Estimates from a network trained on simulations for materials that may not exist:

Formula; Method; Remark; Result
GaAs1−xSbx (x = 0.5)/InxAl1−xAs (x = 0.0625) heterostructure on a (110) InP substrate; ML-HSE06+SOC; this method failed a lab check; CBO (In0.0625Al0.9375As relative to GaAs0.5Sb0.5) 0.29 eV
indium antimonide/InxGa1−xSb (x = 0.6875) heterostructure on a (001) In0.625Al0.375Sb substrate; ML-HSE06+SOC; this method failed a lab check; CBO (In0.6875Ga0.3125Sb relative to InSb) -0.09 eV
InxGa1−xP (x = 0.625)/AlAs1−xPx (x = 0.8125) heterostructure on a (001) GaAs substrate; ML-HSE06+SOC; this method failed a lab check; CBO (AlAs0.1875P0.8125 relative to In0.625Ga0.375P) -0.26 eV
AlAs1−xPx (x = 0.125)/InxAl1−xAs (x = 0.875) heterostructure on a (110) GaAs substrate; ML-HSE06+SOC; this method failed a lab check; CBO (In0.875Al0.125As relative to AlAs0.875P0.125) -0.48 eV